Surrogate-model predictions (not simulated directly):

We ran ML-HSE on a Cs3In2P3(001) slab [P21/m, no. 11] (from the bulk band edges) and found that its ionization potential (IP) is 2.3 eV.

When a-Hf-Mg-O-N (cation ratio Hf:Mg = 83:17, N/(N+O) = 0.5) is calculated with ML-r2SCAN with HSE06's shift (remark: a learned potential made the glass; this method failed a lab check), the estimated optical band gap (Tauc) is 3.3 eV.

When a-Si0.61B0.24Zn0.15Ox is calculated with ML-r2SCAN+rVV10 (remark: a learned potential made the glass), the Young's modulus (Y) is 51 GPa.

When a TiAu4(100) slab [Pnma, no. 62] is calculated with ML-r²SCAN, the electron work function is 4.8 eV.

We ran ML-r2SCAN+rVV10 on CsRbInSb2 [Cmcm, no. 63] and found that its mean κ_lat at 300 K with no phonon–isotope scattering (r2SCAN phonon BTE) is 0.4 W/(m K).

When Ca3Sc10Ge17 [I4/mmm, no. 139] is calculated with ML-r²SCAN (remark: without LO-TO splitting), the highest phonon wavenumber at q = 0 (without LO–TO splitting) is 290 1/cm.

We ran ML-r²SCAN on the (210) surface of Cd2Ni3As [Pm-3] and found that its electron work function is 4.4 eV.

When Er on Dy's site in Dy2O3 [Ia-3] (in the growth that favours it most) is calculated with ML-r2SCAN with HSE06 band edges (remark: further charges may be stable), the formation energy with the Fermi level at midgap is 0.0 eV.

We ran ML-r2SCAN+rVV10 with HSE06 band edges on Zn(0001) on SrF2(110) (fluorite structure) and found that its Schottky barrier height for electrons is 3.7 eV.

We ran ML-r²SCAN on Ag3Zn8 [C2/m, no. 12] and found that its estimated band gap E_g is 0.0 eV.

When BiZn2VO6 [Pnma] is calculated with ML-r2SCAN+rVV10, the estimated band gap E_g is 3.1 eV.

We ran ML-r²SCAN on BiIr3As2O6 [R-3c, no. 167] and found that its incompressibility is 164 GPa.

We ran ML-r²SCAN on Sc7Se4S4 [Pmm2] and found that its modulus of elasticity in shear is 54 GPa.

We ran ML-r²SCAN on N and O on each other's sites in Ca2AsO3N [Pnma] (charge: 0) and found that its formation energy of a close antisite pair is 1.0 eV.

When the β-AlGaO3/β-Al0.75Ga1.25O3 heterojunction, (−201) orientation, at the in-plane lattice constant of β-Al0.5Ga1.5O3 is calculated with an ML model of a dielectric-dependent hybrid with spin–orbit coupling (remark: this method failed a lab check), the ΔE_v (first layer relative to the second layer) is -0.1 eV.

We ran ML-r2SCAN+D3 on a-Ge–Si–Sb (47 at.% Ge, 32 at.% Si and 21 at.% Sb) (remark: a learned potential made the glass) and found that its per-atom formation energy is -0.1 eV atom⁻¹.

We ran ML-r²SCAN on amorphous SiO2/HfO2 with an oxide layer of 50% Dy and 50% Tm (remark: a learned potential made the glass; this method failed a lab check; the HfO2 is largely crystalline) and found that its threshold-voltage change (ΔV_TH) is -0.32 V.

When Na7CaSi8Te7N9 [P1, no. 1] is calculated with ML-QSGW, the estimated band gap E_g is 4.0 eV.

We ran ML-r²SCAN on ThPbSb [P4/nmm, no. 129] and found that its ΔE_f is -0.6 eV atom⁻¹.

When TaNb2Zn [P4mm, no. 99] is calculated with ML-r²SCAN, the ΔE_f is 0.0 eV atom⁻¹.

We ran ML-r²SCAN on PaZrTc2 [P21/m, no. 11] and found that its Drude plasma frequency is 3.8 eV.

We ran ML-r²SCAN on CaBiO(VO4) [P-1, no. 2] and found that its high-frequency relative permittivity is 4.2.

When the β-Al1.5Ga0.5O3/β-Al0.75Ga1.25O3 heterojunction, (−201) orientation, at the in-plane lattice constant of β-Ga2O3 is calculated with an ML model of a dielectric-dependent hybrid with spin–orbit coupling (remark: this method failed a lab check), the ΔE_c (second layer relative to the first layer) is -0.6 eV.

We ran ML-r2SCAN+rVV10 on a-Zr–Si–H (81 at.% Zr, 4 at.% Si and 15 at.% H, 1.876 g/cm3) (remark: a learned potential made the glass) and found that its Young's modulus (Y) is 73 GPa.